According to ML-r2SCAN, the Zn-Sn-Ir-Pd compound Zn15Sn4Ir5Pd16 (space group Pmm2) has a compressional wave velocity of 4.54 km s⁻¹.
According to ML-r2SCAN, La2NiAuZn4 (space group Amm2) has a compressional wave velocity of 3.67 km s⁻¹.
At the ML-r2SCAN level, TiNbN2 (titanium niobium nitride) (space group R-3m) shows a compressional wave velocity of 8.90 km s⁻¹.
At the ML-r²SCAN+rVV10 level, SrPdTe (strontium palladium telluride) (space group P-6m2) shows a compressional wave velocity of 3.79 km s⁻¹.
According to ML-r2SCAN, Sr4Ga2Fe4Pd2CN (space group Pmm2) has a compressional wave velocity of 4.29 km s⁻¹.
At the ML-r2SCAN level, the Y-Ni-Ga compound Y5Ni2Ga (space group I4/mcm) shows a compressional wave velocity of 3.90 km s⁻¹.
At the ML-r2SCAN level, Y2Rh2PtGa3 (space group Amm2) shows a compressional wave velocity of 4.37 km s⁻¹.
At the ML-r2SCAN level, Ca3Fe7Al2 (space group R-3m) shows a compressional wave velocity of 5.60 km s⁻¹.
At the ML-r2SCAN level, the Mg-Ir compound MgIr5 (space group P-62m) shows a compressional wave velocity of 4.95 km s⁻¹.
At the ML-r2SCAN level, HLiCrO4 (space group P21/c) shows a compressional wave velocity of 4.74 km s⁻¹.
At the ML-r2SCAN level, La3Pt4P2 (space group C2/m) shows a compressional wave velocity of 4.05 km s⁻¹.
At the ML-r2SCAN level, Mg2VTaN4 (magnesium vanadium tantalum nitride) (space group P2/m) shows a compressional wave velocity of 7.87 km s⁻¹.
According to ML-r2SCAN, the Na-Sr-Y-In compound NaSrY2In (space group Cm) has a compressional wave velocity of 3.51 km s⁻¹.
According to ML-r2SCAN, the Sr-Pd-In compound Sr5Pd2In (space group I4mm) has a compressional wave velocity of 3.09 km s⁻¹.
At the ML-r2SCAN level, the Ca-Pt-Ru compound Ca2PtRu3 (space group Pmm2) shows a compressional wave velocity of 4.58 km s⁻¹.
According to ML-r2SCAN, the Ba-Zn-In-Al compound Ba2Zn3InAl4 (space group P-4m2) has a compressional wave velocity of 4.49 km s⁻¹.
According to ML-r2SCAN, the Zr-Zn-Ag-Au compound Zr3Zn6Ag2Au4 (space group Fmm2) has a compressional wave velocity of 4.13 km s⁻¹.
At the ML-r2SCAN level, the Ni-Ga-Ir compound Ni5Ga4Ir (space group P4/mmm) shows a compressional wave velocity of 5.05 km s⁻¹.
At the ML-r2SCAN level, the Pt-Na-Ga compound PtNaGa3 (space group I4mm) shows a compressional wave velocity of 3.69 km s⁻¹.
At the ML-r2SCAN level, the Sm-Rh-Sn compound SmRhSn (space group Pnma) shows a compressional wave velocity of 4.00 km s⁻¹.
At the ML-r2SCAN level, Y7Rh2Se2 (yttrium rhodium selenide) (space group Imm2) shows a compressional wave velocity of 4.40 km s⁻¹.
According to ML-r2SCAN, LaRuPd2Zn4 (space group R-3m) has a compressional wave velocity of 4.21 km s⁻¹.
At the ML-r2SCAN level, AgRhO2 (space group P21/m) shows a compressional wave velocity of 5.08 km s⁻¹.
At the ML-r2SCAN level, the Mg-Co-Al compound MgCoAl3 (space group Pnma) shows a compressional wave velocity of 6.83 km s⁻¹.